Neural-network predictions for possibly hypothetical materials

[ML-r2SCAN meta-GGA] SeMg₈Hg₁₆Cd₇S₃₂ (space group I-42m), (114) surface: specific surface energy = 0.41 J/m2